Estimated by a model fitted to DFT

crystal; system; theory; remark; thermodynamic -3/-4 level above the valence band [eV]
ferroelectric orthorhombic HfO2; complex of a Lu_Hf substitution and an extra, interstitial Co atom; ML-HSE06; shallow levels aren't counted; 5.97